Output of a DFT surrogate for known or invented materials:

ML-r2SCAN+rVV10 gives TlTe<sub>2</sub> in Cmcm a dip position in the reflection spectrum of 515 nm.
ML-r2SCAN gives Nb<sub>4</sub>GeSiC<sub>2</sub> in P-6m2 a dip position in the reflection spectrum of 482 nm.
ML-r2SCAN predicts that Na<sub>6</sub>MnS<sub>2</sub> in P-62m has a dip position in the reflection spectrum of 480 nm.
ML-r2SCAN predicts that Ti<sub>2</sub>MnNbFe<sub>2</sub>Ru<sub>6</sub> in Cm has a dip position in the reflection spectrum of 566 nm.
ML-r2SCAN predicts that Mg<sub>3</sub>Al<sub>2</sub>Zn in P2<sub>1</sub>2<sub>1</sub>2 has a dip position in the reflection spectrum of 617 nm.
ML-r2SCAN predicts that Cs<sub>6</sub>Ba<sub>3</sub>SmO<sub>6</sub> in P31m has a dip position in the reflection spectrum of 592 nm.
ML-r2SCAN gives Ta<sub>4</sub>GaAlC<sub>2</sub> in P-6m2 a dip position in the reflection spectrum of 520 nm.
ML-r2SCAN predicts that Sr<sub>3</sub>Mg<sub>3</sub>Pd<sub>8</sub> in Immm has a dip position in the reflection spectrum of 506 nm.
ML-r2SCAN gives BaNi<sub>6</sub>BPt in Pm a dip position in the reflection spectrum of 482 nm.
ML-r2SCAN predicts that Li<sub>10</sub>Ti<sub>2</sub>NbMoAu<sub>8</sub> in I-4m2 has a dip position in the reflection spectrum of 535 nm.
ML-r2SCAN predicts that MnRh<sub>5</sub>Ir<sub>2</sub> in I4/mmm has a dip position in the reflection spectrum of 462 nm.
ML-r2SCAN predicts that ZnTi<sub>4</sub>C<sub>3</sub> in P6<sub>3</sub>/mmc has a dip position in the reflection spectrum of 605 nm.
ML-r2SCAN gives ZnIrCuSn in F-43m a dip position in the reflection spectrum of 544 nm.
ML-r2SCAN gives ScAlNi<sub>5</sub>B<sub>3</sub>Sb in R3m a dip position in the reflection spectrum of 469 nm.
ML-r2SCAN predicts that Nb<sub>9</sub>AlIn<sub>2</sub>As<sub>8</sub>S<sub>4</sub> in P2/c has a dip position in the reflection spectrum of 552 nm.
ML-r2SCAN gives Ca<sub>3</sub>Zr<sub>2</sub>Si<sub>2</sub>Ge<sub>5</sub> in C2/m a dip position in the reflection spectrum of 535 nm.
ML-r2SCAN predicts that Ni9Pt4Rh8W6 in C2/m has a dip position in the reflection spectrum of 550 nm.
ML-r2SCAN gives Y<sub>8</sub>MnSn<sub>3</sub>Pt<sub>8</sub> in Cm a dip position in the reflection spectrum of 487 nm.
ML-r2SCAN+rVV10 predicts that Sn4Se3 in R-3m has a dip position in the reflection spectrum of 573 nm.
ML-r2SCAN gives SrLaZn in Pnma a dip position in the reflection spectrum of 540 nm.
ML-r2SCAN predicts that Y<sub>8</sub>InP<sub>3</sub>Se<sub>4</sub> in R-3m has a dip position in the reflection spectrum of 550 nm.
ML-r2SCAN predicts that Ca<sub>2</sub>Ho<sub>2</sub>Ga<sub>2</sub>AgBi in Fm-3m has a dip position in the reflection spectrum of 587 nm.
ML-r2SCAN predicts that Sr<sub>3</sub>Ru<sub>2</sub>Ga<sub>4</sub> in C2/m has a dip position in the reflection spectrum of 526 nm.
ML-r2SCAN+rVV10 gives Ag<sub>2</sub>MoSnTe<sub>4</sub> in I-42m a dip position in the reflection spectrum of 602 nm.